Estimated by a model fitted to DFT

HfZrO4 (Pc), Ca_Hf–Cu_i center, ordered alloy
functional: ML-predicted HSE06
remark: shallow levels aren't counted
transition level above valence band (0/-1): 2.76 eV

2H-WS2, O_S–P_S center
functional: ML-predicted HSE06
remark: shallow levels aren't counted
transition level above valence band (0/-1): 0.12 eV

hexagonal La2O3, C_O–Mo_La center
functional: estimated HSE06
remark: shallow levels aren't counted
transition level above valence band (-1/-2): 4.47 eV

alpha-quartz SiO2, Sc_Si–Y_Si center
functional: ML-HSE06
remark: shallow levels aren't counted
transition level above valence band (+2/+1): 0.16 eV